Estimated by a model fitted to DFT

ML-predicted r2SCAN+rVV10 predicts that tetragonal Ag2BaGeS4 (110) with a FeB-type zirconium monogermanide (001) overlayer (remark: this method failed a lab check: work of separation) has a work of separation (WoS) of 1.4 J/m2.
ML-predicted r2SCAN+rVV10 gives Fm-3m Al(100) on P21/m Ir4Si5(001) a work of separation (WoS) of 2.9 J/m2.
ML-predicted r2SCAN+rVV10 predicts that monoclinic Co2Al9 (101) with an α-W (110) overlayer has a work of separation (WoS) of 4.3 J/m2.
ML-predicted r2SCAN+rVV10 gives B2 TbZn (110) with a tetragonal NbPd3 (112) overlayer a work of separation (WoS) of 3.3 J/m2.
ML-predicted r2SCAN+rVV10 gives orthorhombic perovskite yttrium scandate (001) with a tetragonal Pd4Se (100) overlayer (remark: this method failed a lab check: work of separation) a work of separation (WoS) of 1.6 J/m2.
ML-predicted r2SCAN+rVV10 predicts that B2 PrHg (100) with a L21 Co2MnGe (110) overlayer has a work of separation (WoS) of 3.1 J/m2.
ML-predicted r2SCAN+rVV10 gives cementite-type Cr3C (001) with a tetragonal chromium dioxide (101) overlayer a work of separation (WoS) of 4.3 J/m2.
ML-predicted r2SCAN+rVV10 gives cubic niobium-tin (111) with a rhombohedral PdCoO2 (01-15) overlayer a work of separation (WoS) of 4.2 J/m2.
ML-predicted r2SCAN+rVV10 gives hexagonal titanium (0001) with an orthorhombic nickel germanide (101) overlayer a work of separation (WoS) of 4.3 J/m2.
ML-predicted r2SCAN+rVV10 predicts that cubic Laves phase MgCu2 (111) with a body-centered cubic sodium (110) overlayer has a work of separation (WoS) of 1.3 J/m2.
ML-predicted r2SCAN+rVV10 predicts that hexagonal LaZn5 (11-21) with a tetragonal Ta4N5 (001) overlayer has a work of separation (WoS) of 2.2 J/m2.
ML-predicted r2SCAN+rVV10 predicts that R3m InSe(0001) on Pn-3m Cu2O(111) has a work of separation (WoS) of 0.5 J/m2.
ML-predicted r2SCAN+rVV10 predicts that orthorhombic calcium zirconate (100) with an α-Ti3AlC2 (0001) overlayer (remark: this method failed a lab check: work of separation) has a work of separation (WoS) of 2.5 J/m2.
ML-predicted r2SCAN+rVV10 gives Sr-ended orthorhombic perovskite-structured strontium zirconate (010) with a cerium (001) overlayer (remark: this method failed a lab check: a work of adhesion's change between two substrates) an interfacial cleavage energy of 1.2 J/m2.
ML-predicted r2SCAN+rVV10 predicts that rhombohedral KNdS2 (0001) with a L21 Co2MnSn (111) overlayer (remark: this method failed a lab check: work of separation) has a work of separation (WoS) of 0.6 J/m2.
ML-predicted r2SCAN+rVV10 gives La(001) on IrO2(110) (rutile structure) (remark: this method has passed no lab check, and failed one on pairs that react) an interfacial cleavage energy of 5.2 J/m2.
ML-predicted r2SCAN+rVV10 predicts that monoclinic hafnium tritelluride (001) with an orthorhombic vanadium monoboride (010) overlayer has a work of separation (WoS) of 2.3 J/m2.
ML-predicted r2SCAN+rVV10 predicts that orthorhombic Cu2SnTe3 (010) with a face-centered cubic platinum (100) overlayer has a work of separation (WoS) of 2.5 J/m2.
ML-predicted r2SCAN+rVV10 gives hexagonal Nb2AlC (0001) with a hexagonal manganese arsenide (10-10) overlayer a work of separation (WoS) of 3.2 J/m2.
ML-predicted r2SCAN+rVV10 predicts that P63/mmc Ti2GaC(0001) on P63/mcm Zr5Si3(0001) has a work of separation (WoS) of 4.1 J/m2.
ML-predicted r2SCAN+rVV10 gives Pm-3n V3Si(111) on P-3m1 Sb2Te(0001) a work of separation (WoS) of 2.7 J/m2.
ML-predicted r2SCAN+rVV10 gives tetragonal NbPd3 (112) with a hexagonal tungsten mononitride (10-10) overlayer a work of separation (WoS) of 2.3 J/m2.
ML-predicted r2SCAN+rVV10 gives C54 RuAl2 (001) with a rhombohedral Pt2Te3 (0001) overlayer (remark: this method failed a lab check: work of separation) a work of separation (WoS) of 1.1 J/m2.
ML-predicted r2SCAN+rVV10 gives rhombohedral CuRhO2 (01-12) with a tetragonal cadmium silicon arsenide (101) overlayer a work of separation (WoS) of 0.9 J/m2.
ML-predicted r2SCAN+rVV10 gives cubic Nb3Pt (111) with a face-centered cubic rhodium (100) overlayer a work of separation (WoS) of 5.4 J/m2.
ML-predicted r2SCAN+rVV10 predicts that orthorhombic titanium monosilicide (210) with an orthorhombic nickel monosilicide (011) overlayer has a work of separation (WoS) of 2.9 J/m2.
ML-predicted r2SCAN+rVV10 gives NaCl-type terbium arsenide (100) with a bcc cesium (100) overlayer a work of separation (WoS) of 0.7 J/m2.
ML-predicted r2SCAN+rVV10 predicts that trigonal magnesium bromide (0001) with a 1:2 ordered perovskite barium magnesium niobate (11-20) overlayer has a work of separation (WoS) of 0.4 J/m2.
ML-predicted r2SCAN+rVV10 predicts that P63/mmc TlInS2(0001) on P-3m1 CaMg2As2(0001) has a work of separation (WoS) of 0.3 J/m2.
ML-predicted r2SCAN+rVV10 predicts that pyrochlore gadolinium titanate (110) with an α-Th (110) overlayer (remark: this method failed a lab check: work of separation) has a work of separation (WoS) of 2.5 J/m2.
ML-predicted r2SCAN+rVV10 predicts that Pnma LaYO3(001) on P21/c As2Se3(010) has a work of separation (WoS) of 0.6 J/m2.
ML-predicted r2SCAN+rVV10 gives body-centered cubic niobium (110) with an orthorhombic yttrium monosilicide (010) overlayer a work of separation (WoS) of 2.3 J/m2.